TlInC4N4 (101) surface (space group I4_1/a) / ML-r2SCAN meta-GGA / valence band maximum below the vacuum level 7.3 eV
K2PbF6 (space group P-3m1), (0001) surface, from the bulk band edges / ML-HSE06 hybrid DFT / valence band maximum below the vacuum level 9.9 eV
interface of CdTe0.6875Se0.3125 with Hg0.375Cd0.625S0.25Te0.75, (110) orientation, at the in-plane lattice constant of GaSb / ML-HSE06 + SOC (remark: this method failed a lab check) / CBM of the second layer relative to the first layer -0.4 eV
Pna2_1 ZnCl2(010) with a Fm-3m HfO2(110) overlayer / ML-r2SCAN+rVV10 with HSE06 band edges / VBM of the film relative to the substrate 0.1 eV
P6_3/mmc Ti2AlC(0001)/Cmc2_1 Zn2PN3(100) stack / ML-r2SCAN+rVV10 (remark: this method failed a lab check) / work of separation W_sep 3.0 J/m^2
Sc3ZrN4 (010) surface (space group Cmmm) / an ML model of the study of adsorption in HSE06 (starting from r2SCAN's structures) / ΔE_ads(OH) at the HSE06 level -0.8 eV
amorphous Co79Hf10Si11 / ML-r2SCAN meta-GGA (remark: a learned potential made the glass) / volumetric mass density 9.5 g cm⁻³
Ti2Mn5Fe2S12 (space group Cmmm) / ML-HSE06 hybrid DFT / predicted bandgap energy 0.1 eV
Te-Si-As glass (33 at.% Si and 28 at.% As, balance Te) / an ML model of a learned potential / volumetric mass density 4.3 g cm⁻³
C10H18O4 (103) surface (space group P-1), from the bulk band edges / ML-HSE06 hybrid DFT / valence band maximum below the vacuum level 7.0 eV
MgCa2Se3 (space group Cmc2_1) / ML-r2SCAN+rVV10 / effective mass of a hole (m*h) 1.5 m_0
interface of GaP0.9375As0.0625 with Al0.375Ga0.625As0.0625P0.9375, (110) orientation, at the in-plane lattice constant of GaAs / ML-HSE06 + SOC (remark: this method failed a lab check) / CBM of the second layer relative to the first layer 0.0 eV
CuPd(110) deposited on HfC(001) (rock salt type) / ML-r2SCAN+rVV10 (remark: this method failed a lab check) / work of separation W_sep 2.9 J/m^2
BaMgVF7 (120) surface (space group P2_1/c), from the bulk band edges / ML-HSE06 hybrid DFT / valence band maximum below the vacuum level 7.3 eV
interface of Al0.375In0.625As with In0.125Al0.3125Ga0.5625As, (001) orientation, at the in-plane lattice constant of InP / ML-HSE06 + SOC (remark: this method failed a lab check) / CBM of the second layer relative to the first layer 0.1 eV
ThTa2O7F (space group Cmmm) / ML-HSE06 hybrid DFT / predicted bandgap energy 3.6 eV
MgNiGe3 (space group Cmmm) / ML-r2SCAN meta-GGA / elastic shear modulus 38 GPa
La2Zr2Zn7Ni3 (space group Amm2) / ML-r2SCAN meta-GGA / plasma frequency ωp 2.9 eV
amorphous Ag42Ga26Sn25Zn7 oxide / ML-r2SCAN meta-GGA (remark: a learned potential made the glass) / static dielectric constant 15
NaTaTeO6 (space group P-31c) / ML-HSE06 + SOC / me* 0.8 m_0
Na3PaSe4 (space group Cmmm) / ML-r2SCAN and r2SCAN+rVV10 / low-frequency dielectric constant 13
Nd3Y3Mg23Si2Pt (space group P6_3/mmc) / ML-r2SCAN meta-GGA / bulk modulus B0 47 GPa
Pt(111)/monolayer BiOCl junction / ML-r2SCAN+rVV10 with HSE06 band edges (remark: this method failed a lab check) / Ec − EF at the interface 0.5 eV
VPt3 on AlN(0001) / ML-r2SCAN with HSE06 band edges (remark: this method failed a lab check) / Ec − EF at the interface 3.4 eV